Surrogate-model predictions for materials that may not exist

[ML-r2SCAN+rVV10] BiGa2Ba (P4mm, no. 99): absorptance averaged over the solar spectrum in the opaque limit = 45.1 %
[ML-r²SCAN] Pd2HfY (Fm-3m, no. 225): reflectance trough wavelength = 408 nm
[ML-HSE06] Ga6Sr2O11 (Pnnm, no. 58): predicted minimum direct energy gap = 4.54 eV
[ML-r²SCAN] ZnCaBaP2 (Cmc21, no. 36): optical birefringence = 0.062
[ML-r²SCAN] CrAlMgTe4 (R-3c, no. 167): energy offset of the next same-spin conduction band = 0.05 eV
[ML-r²SCAN] SbAlO3 (R-3c, no. 167): average LO phonon energy = 69.0 meV
[ML-r²SCAN] AlMn2Zr3 (P4/mmm, no. 123): minimum plasma frequency = 1.56 eV
[ML-r²SCAN] Ni2RhTa (P4/mmm, no. 123): DOS(E_F) (with SOC) = 0.174 per eV per atom
[ML-r2SCAN+rVV10] In2GeTe (I-42d, no. 122): average speed of sound = 2.18 km s⁻¹
[ML-r²SCAN] Sr2Sb2O5 (Pnma, no. 62), calculated at 300 K: median phonon lifetime (heat-carrying modes) = 16.7 ps
[ML-r²SCAN] Au2Fe11TaLa2 (P-1, no. 2): reflectance at a wavelength of 450 nm = 53.1 %
[ML-r²SCAN] AlMgGeF (P4/nmm, no. 129): plasmonic quality factor −ε_1/ε_2 at 633 nm = 0.03